These calculated values have been blurred a little, so none is exact

Crystal	System	Functional	Energy gain upon Ca_Al(+1) + Hf_Al(+1) → Ca_Al–Hf_Al(+2) [eV]
α-Al2O3	Ca on Al's site next to Hf on Al's site	approximate HSE06	0.04